crystal & functional & remark & density (d) [g/cm³] \\
\hline
amorphous B44Al29Si27 oxide & ML-r2SCAN+rVV10 & a learned potential made the glass & 2.20 \\
glassy Hf-Al-Ti-O (cation ratio Hf:Al:Ti = 79:17:4) & ML-r2SCAN+rVV10 & a learned potential made the glass & 8.50 \\
glassy silicon magnesium zirconium oxide (Si0.75Mg0.14Zr0.11O1.86) & ML-r2SCAN+rVV10 & a learned potential made the glass & 2.67 \\
glassy Se-Te-As-Sb (37 at.% Te, 12 at.% As and 6 at.% Sb, balance Se) & ML-r2SCAN+rVV10 & a learned potential made the glass & 5.10 \\
glassy Sb-As-Te (42 at.% As and 14 at.% Te, balance Sb) & ML-r2SCAN+rVV10 & a learned potential made the glass & 5.78 \\
amorphous Zr57Ti32Hf11 oxide & ML-r2SCAN+rVV10 & a learned potential made the glass & 5.52 \\
amorphous Hf39Al23In23Mg15 oxide & ML-r2SCAN+rVV10 & a learned potential made the glass & 6.87 \\
glassy Te-Si-As (40 at.% Si and 11 at.% As, balance Te) & ML-r2SCAN+rVV10 & a learned potential made the glass & 4.24 \\
melt-quenched amorphous W-Al-Y-Ta (17 at.% Al, 14 at.% Y and 11 at.% Ta, balance W) & ML-DFT (r2SCAN) & a learned potential made the glass & 13.02 \\
glassy Si19.9Zr15.6O51.6N12.9 & ML-r2SCAN+rVV10 & a learned potential made the glass & 3.83 \\
glassy tantalum hafnium silicon oxide (Ta0.75Hf0.18Si0.07O2.375) & ML-r2SCAN+rVV10 & a learned potential made the glass & 7.44 \\
glassy Sb-Ge-Te-Se (30 at.% Ge, 18 at.% Te and 12 at.% Se, balance Sb) & ML-r2SCAN+rVV10 & a learned potential made the glass & 5.65 \\
glassy tantalum niobium lanthanum gallium oxide (Ta0.62Nb0.19La0.11Ga0.08O2.31) & ML-r2SCAN+rVV10 & a learned potential made the glass & 6.65 \\
amorphous B61Si20Cu19 oxide & ML-r2SCAN+rVV10 & a learned potential made the glass & 2.44 \\
glassy lanthanum zirconium strontium titanium oxide (La0.73Zr0.12Sr0.09Ti0.06O1.545) & ML-r2SCAN+rVV10 & a learned potential made the glass & 5.88 \\
amorphous tantalum titanium oxide (Ti/(Ta+Ti) = 0.36) & ML-r2SCAN+rVV10 & a learned potential made the glass & 6.51 \\
glassy As-Se-Ag (38 at.% Se and 15 at.% Ag, balance As) & ML-r2SCAN+rVV10 & a learned potential made the glass & 5.40 \\
glassy aluminum yttrium zirconium oxide (Al0.65Y0.27Zr0.08O1.54) & ML-r2SCAN+rVV10 & a learned potential made the glass & 3.99 \\
amorphous B52La24Si24 oxide & ML-r2SCAN+rVV10 & a learned potential made the glass & 3.50 \\
glassy Se-Ge-Sb (30 at.% Ge and 6 at.% Sb, balance Se) & ML-r2SCAN+rVV10 & a learned potential made the glass & 4.35 \\
glassy yttrium phosphorus boron oxide (Y0.75P0.19B0.06O1.69) & ML-r2SCAN+rVV10 & a learned potential made the glass & 4.65 \\
amorphous Sn51Al27Zn17As5 oxide & ML-r2SCAN+rVV10 & a learned potential made the glass & 5.63 \\
glassy As-Te-Sb-Se (30 at.% Te, 28 at.% Sb and 7 at.% Se, balance As) & ML-r2SCAN+rVV10 & a learned potential made the glass & 5.57 \\
glassy (Bi0.66Al0.34)2O3 & ML-r2SCAN+rVV10 & a learned potential made the glass & 7.17 \\